Values estimated by a neural network for materials that may not exist (not calculations)

Calculations on the NaSbO3/LaxY1−xScO3 (x = 0.5) heterojunction, (001) orientation, at the in-plane lattice constant of PbSnO3 with an ML model of a dielectric-dependent hybrid + SOC (remark: this method failed a lab check) yield an Ev(first layer) - Ev(second layer) of -0.41 eV.

Calculations on PbTiO3/Ba0.5Sr0.5TiO3 on KTaO3(001) with an ML model of a dielectric-dependent hybrid + SOC (remark: this method failed a lab check) yield an Ev(first layer) - Ev(second layer) of 0.83 eV.

With an ML model of a dielectric-dependent hybrid + SOC, we obtain for β-Al1.5Ga0.5O3/β-Ga2O3 on β-Ga2O3(010) (remark: this method failed a lab check) an Ev(first layer) - Ev(second layer) of -0.12 eV.

With an ML model of a dielectric-dependent hybrid + SOC, we obtain for the Ba0.5Sr0.5Sn0.25Ge0.75O3/Ba0.5Sr0.5Sn0.25Ti0.75O3 heterojunction, (001) orientation, at the in-plane lattice constant of LaAl0.5Y0.5O3 (remark: this method failed a lab check) an Ev(first layer) - Ev(second layer) of 0.08 eV.

Calculations on β-Al0.25In0.5Ga1.25O3/β-Al1.5In0.5O3 on β-AlIn0.25Ga0.75O3(001) with an ML model of a dielectric-dependent hybrid + SOC (remark: this method failed a lab check) yield an Ev(first layer) - Ev(second layer) of 0.46 eV.

Calculations on the β-(AlxGa1−x)2O3 (x = 0.75)/β-AlInxGa1−xO3 (x = 0.5) heterojunction, (010) orientation, at the in-plane lattice constant of β-Al1.25Ga0.75O3 with an ML model of a dielectric-dependent hybrid + SOC (remark: this method failed a lab check) yield an Ev(first layer) - Ev(second layer) of -0.19 eV.

Calculations on the BaZrO3/YInO3 heterojunction, (001) orientation, at the in-plane lattice constant of Sr0.5Ca0.5Zr0.75Ti0.25O3 with an ML model of a dielectric-dependent hybrid + SOC (remark: this method failed a lab check) yield an Ev(first layer) - Ev(second layer) of -0.52 eV.

Calculations on the β-Al0.75In0.5Ga0.75O3/β-(AlxGa1−x)2O3 (x = 0.625) heterojunction, (−201) orientation, at the in-plane lattice constant of β-Al0.5In0.25Ga1.25O3 with an ML model of a dielectric-dependent hybrid + SOC (remark: this method failed a lab check) yield an Ev(first layer) - Ev(second layer) of 0.54 eV.

Calculations on BaHf0.5Ge0.5O3/KNbO3 on KNbO3(001) with an ML model of a dielectric-dependent hybrid + SOC (remark: this method failed a lab check) yield an Ev(first layer) - Ev(second layer) of -0.22 eV.

Calculations on the AgTaO3/SrHfO3 heterojunction, (001) orientation, at the in-plane lattice constant of CaZr0.5Ge0.5O3 with an ML model of a dielectric-dependent hybrid + SOC (remark: this method failed a lab check) yield an Ev(first layer) - Ev(second layer) of 1.04 eV.

Calculations on the LaAlO3/Ca0.5Pb0.5Sn0.5Ti0.5O3 heterojunction, (001) orientation, at the in-plane lattice constant of Ba0.5Sr0.5Hf0.25Sn0.75O3 with an ML model of a dielectric-dependent hybrid + SOC (remark: this method failed a lab check) yield an Ev(first layer) - Ev(second layer) of -0.80 eV.

Calculations on the PbZrxGe1−xO3 (x = 0.25)/BaSnO3 heterojunction, (001) orientation, at the in-plane lattice constant of SrSnO3 with an ML model of a dielectric-dependent hybrid + SOC (remark: this method failed a lab check) yield an Ev(first layer) - Ev(second layer) of 1.30 eV.